Task: estimate the ML-r2SCAN result for Ta3Ru2 (P4/mmm, No. 123).
Answer: wavelength (dip in reflectance) 596 nm

Task: estimate the ML-r2SCAN+rVV10 result for Y3OSe2 (P-3m1, No. 164).
Answer: wavelength (dip in reflectance) 394 nm

Q: What does ML-r2SCAN give for YN2As7 (I4/mmm)?
A: The wavelength (dip in reflectance) is 512 nm.

Task: estimate the ML-r2SCAN result for Sc16FeGe3Pd20 (Pmn21).
Answer: wavelength (dip in reflectance) 430 nm

Task: estimate the ML-r2SCAN result for Ba3Ag (P4/mmm, No. 123).
Answer: wavelength (dip in reflectance) 476 nm

Task: estimate the ML-r2SCAN result for CoAlO (C2/m).
Answer: wavelength (dip in reflectance) 501 nm

Task: estimate the ML-r2SCAN+U result for NdNiO3 (Pnma, No. 62).
Answer: wavelength (dip in reflectance) 494 nm

Task: estimate the ML-r2SCAN result for Fe8NiRh7 (Pm-3m).
Answer: wavelength (dip in reflectance) 615 nm

Task: estimate the ML-r2SCAN result for SrAu4Sn (F-43m, No. 216).
Answer: wavelength (dip in reflectance) 535 nm

Q: What does ML-r2SCAN give for Sc7Ga2Fe2Pd16 (P-1, No. 2)?
A: The wavelength (dip in reflectance) is 496 nm.

Task: estimate the ML-r2SCAN result for CaSmMg3IrPt (P-62m, No. 189).
Answer: wavelength (dip in reflectance) 446 nm

Q: What does ML-r2SCAN give for Y3PdPt2AlSn2 (Amm2, No. 38)?
A: The wavelength (dip in reflectance) is 466 nm.

Q: What does ML-r2SCAN give for ScNi5P2 (I4/mmm, No. 139)?
A: The wavelength (dip in reflectance) is 447 nm.

Q: What does ML-r2SCAN give for Ti5NbZn2 (I4/mmm, No. 139)?
A: The wavelength (dip in reflectance) is 490 nm.

Task: estimate the ML-r2SCAN result for Hf5Ir4 (P63/mcm).
Answer: wavelength (dip in reflectance) 444 nm

Q: What does ML-r2SCAN give for Sc3AuN (R-3c, No. 167)?
A: The wavelength (dip in reflectance) is 571 nm.